Output of a DFT surrogate.

- MoNiSiB glass (atomic ratio Mo:Ni:Si:B = 39:19:10:32): ML-DFT (r2SCAN) (remark: a learned potential made the glass) formation energy per atom (E_form) -0.1 eV per atom
- amorphous Zr36Al34Hf30 oxynitride with 6% N: ML-r2SCAN+rVV10 (remark: a learned potential made the glass) formation energy per atom (E_form) -3.4 eV per atom
- amorphous Zr60Al18Si11Te11 oxynitride with 45% N: ML-r2SCAN+rVV10 (remark: a learned potential made the glass) formation energy per atom (E_form) -2.4 eV per atom
- Mg₃Se₂ glass: ML-r2SCAN+rVV10 (remark: a learned potential made the glass) formation energy per atom (E_form) -1.1 eV per atom
- YWSiO glass (atomic ratio Y:W:Si:O = 62:20:10:8, ρ = 3.003 g/cm³): ML-r2SCAN+rVV10 (remark: a learned potential made the glass) formation energy per atom (E_form) -0.2 eV per atom
- amorphous Hf51Si22Zr19Al8 oxide: ML-r2SCAN+rVV10 (remark: a learned potential made the glass) formation energy per atom (E_form) -3.5 eV per atom
- Ga₂₂.₉Zn₈.₉In₇.₆Ba₃O₅₇.₆ glass: ML-r2SCAN+rVV10 (remark: a learned potential made the glass) formation energy per atom (E_form) -2.0 eV per atom
- amorphous Al48Ba24Mg19In9 oxynitride with 36% N: ML-r2SCAN+rVV10 (remark: a learned potential made the glass) formation energy per atom (E_form) -2.3 eV per atom
- Nb₁₇La₁₃.₄Zr₂.₃O₆₇.₃ glass: ML-r2SCAN+rVV10 (remark: a learned potential made the glass) formation energy per atom (E_form) -3.3 eV per atom
- amorphous W32B62Cu3Ta3: ML-DFT (r2SCAN) (remark: a learned potential made the glass) formation energy per atom (E_form) 0.0 eV per atom
- Hf₂₀.₃Ti₆.₁Zr₄.₇Al₂.₇O₆₆.₂ glass: ML-r2SCAN+rVV10 (remark: a learned potential made the glass) formation energy per atom (E_form) -3.6 eV per atom
- amorphous Ni64B13Ti16Zr7: ML-DFT (r2SCAN) (remark: a learned potential made the glass) formation energy per atom (E_form) -0.3 eV per atom